Estimated by a model fitted to DFT

ZrGe(010)/TaMoN(001)
functional: ML-estimated r2SCAN+rVV10
interface separation energy: 1.73 J m-2

CaS(100)/Cu3NbSe4(100)
functional: ML-estimated r2SCAN+rVV10
interface separation energy: 0.84 J m-2

P4/mmm FeNi(101) on P6/mmm YSi2(10-11)
functional: ML-estimated r2SCAN+rVV10
interface separation energy: 2.98 J m-2

P42/mnm RuIn3(101) on Pna21 BiInO3(010)
functional: ML-estimated r2SCAN+rVV10
interface separation energy: 1.14 J m-2

P42/nmc HfO2(001) on Pnma BaH2(100)
functional: ML-estimated r2SCAN+rVV10
interface separation energy: 1.27 J m-2

BaB2Se6(001)/BaZnF4(110)
functional: ML-estimated r2SCAN+rVV10
interface separation energy: 0.39 J m-2

Ni3Sn4(20-1)/Pb(100)
functional: ML-estimated r2SCAN+rVV10
interface separation energy: 1.56 J m-2

Pm-3m HoHg(111) on Fm-3m LaN(100)
functional: ML-estimated r2SCAN+rVV10
remark: this method failed a lab check: work of separation
interface separation energy: 1.63 J m-2

ZrRh3(111)/Co2FeAl(100)
functional: ML-estimated r2SCAN+rVV10
interface separation energy: 4.23 J m-2

Fd-3m C(110) on Cmm2 V2MoO8(010)
functional: ML-estimated r2SCAN+rVV10
interface separation energy: 1.84 J m-2

Ru(10-10)/KSnAs(10-10)
functional: ML-estimated r2SCAN+rVV10
remark: this method failed a lab check: work of separation
interface separation energy: 2.23 J m-2

IrO2(100)/MoP(10-11)
functional: ML-estimated r2SCAN+rVV10
interface separation energy: 3.51 J m-2